Values estimated by a neural network for possibly hypothetical materials

* Rh2Rb4K3Cs2Br15 (P-3m1): ML-r2SCAN+rVV10 electron effective mass m* 2.10 mₑ
* LiNaRb5Cs5F12 (C2/m): ML-DFT-r2SCAN electron effective mass m* 0.50 mₑ
* Al6Li5B9O25 (P-1): ML-DFT-r2SCAN electron effective mass m* 0.62 mₑ
* BaZnPoO (P63mc): ML-r2SCAN+rVV10 electron effective mass m* 0.143 mₑ
* PuSc2Cs3Te6 (C2/m): ML-r2SCAN+rVV10 electron effective mass m* 12.6 mₑ
* Si4H16As2P2O8 (P21/c): ML-r2SCAN+rVV10 electron effective mass m* 1.62 mₑ
* V2ZnF12 (Fm-3m): ML-r2SCAN+U+rVV10 electron effective mass m* 12.8 mₑ
* KBOSe (P4/nmm): ML-r2SCAN+rVV10 electron effective mass m* 0.47 mₑ
* MoFeKO5 (Pnna): ML-r2SCAN+U electron effective mass m* 8.8 mₑ
* Al2Si2O5(OLi)4 (Cc): ML-r2SCAN+rVV10 electron effective mass m* 0.54 mₑ
* C6H6ClN3 (P21/c): ML-r2SCAN+rVV10 electron effective mass m* 4.9 mₑ
* BiCdBaF (P4/nmm): ML-r2SCAN+rVV10 electron effective mass m* 0.191 mₑ